Estimates from a network trained on simulations for real and hypothetical materials

Task: estimate the ML-r²SCAN+rVV10 result for Na$_2$AgMoCl$_6$ (P$\bar{3}$1c, no. 163).
Answer: m$_e$* 3.1 m₀

Task: estimate the ML-r2SCAN meta-GGA result for Sc$_{12}$CoC$_2$Br$_9$O$_{12}$ (P$\bar{1}$, no. 2).
Answer: m$_e$* 13.8 m₀